GaRhWZr (F-43m, cubic) by ML-r2SCAN -> ε_2 at 1.5 eV excluding the intraband (Drude) term 25.6
C7OSnV9Zr4 (Cmcm, orthorhombic) by ML-r2SCAN -> ε_2 at 1.5 eV excluding the intraband (Drude) term 25.3
Al8Ga (Fmmm, orthorhombic) by ML-r2SCAN -> ε_2 at 1.5 eV excluding the intraband (Drude) term 35.5
In2MoTi3 (P4/mmm, tetragonal) by ML-r2SCAN -> ε_2 at 1.5 eV excluding the intraband (Drude) term 27.3